# Values estimated by a neural network for known or invented materials (not first-principles results)

We ran ML-r²SCAN with HSE06's shift on amorphous Si15Te76Se9 (remark: a learned potential made the glass; this method failed a lab check) and found that its predicted Tauc band gap is 0.74 eV.
We ran ML-r²SCAN+D4 on RbTlSnTeS2 (Pnma) and found that its bulk modulus B is 16.6 GPa.
When Al₃Hf in contact with a-ZrO₂, with 7 interfacial O atoms per nm² is calculated with ML-r2SCAN meta-GGA (remark: a learned potential made the glass), the unrelaxed W_sep is 3.17 J m⁻².
When the (10-14) surface of Sr4SbO6 (R-3c) is calculated with ML-r2SCAN meta-GGA, the work function is 2.38 eV.
When Cl on O's site in SrLaMgTaO6 (Pc) is calculated with ML-r²SCAN with HSE06 band edges (remark: further charges may be stable), the transition level ε(+/0) measured from the VBM is 4.94 eV.
When Ti₃Rh₃Ge₂B (P6̄2m) is calculated with ML-DFT (PBEsol), the electron-phonon resistivity at 300 K is 91 μΩ·cm.
We ran ML-RPBE on the (201) face of Mn₉Sn (Pmmm) and found that its energy of oxygen adsorption with the revised Perdew–Burke–Ernzerhof (RPBE) functional is -1.24 eV.
We ran ML-HSE06 hybrid DFT on CaAl₂O₄ (Fd3̄m) and found that its high-frequency dielectric constant is 3.02.
We ran ML-r2SCAN meta-GGA on Ti₅Sn₃B (P6₃/mcm) and found that its formation energy from the elements is -0.53 eV per atom.
We ran ML-r²SCAN with HSE06's shift on a-GeTeSe (atomic ratio Ge:Te:Se = 21:19:60) (remark: a learned potential made the glass; this method failed a lab check) and found that its predicted Tauc band gap is 1.33 eV.
When a Pt/AlGaN₂(0001) Schottky contact is calculated with ML-r2SCAN meta-GGA, the interfacial energy is 0.01 J m⁻².
When HfSi₂S₆ (R3) is calculated with ML-HSE06 hybrid DFT, the predicted VBM–CBM gap is 2.57 eV.
We ran ML-r2SCAN meta-GGA on the (001) face of Hf₂BAsO₈ (C2) and found that its γ_surf is 0.95 J m⁻².
We ran ML-r2SCAN meta-GGA on AlMg on amorphous HfO2 (remark: a learned potential made the glass; this method failed a lab check) and found that its effective gate work function φ_m,eff is 3.31 eV.
When the Ge(100) [Fd3̄m]/CoAl₂O₄(100) [Fd3̄m] heterojunction is calculated with ML-r²SCAN+rVV10 with HSE06 band edges, the valence band discontinuity ΔE_v (positive if higher in the film) is 2.40 eV.
We ran ML-r²SCAN+rVV10 on amorphous Ga84Zn16 oxide (remark: a learned potential made the glass) and found that its ρ is 5.25 g/cc.